Q: What does ML-r²SCAN+rVV10 give for bilayer InSe (remark: this method failed a lab check)?
A: The work of separation is 0.240 J/m².

Task: estimate the ML-r²SCAN+rVV10 with HSE06 band edges result for Mg (10-11) on a PbClF (001) substrate (remark: this method failed a lab check).
Answer: electron barrier 0.34 eV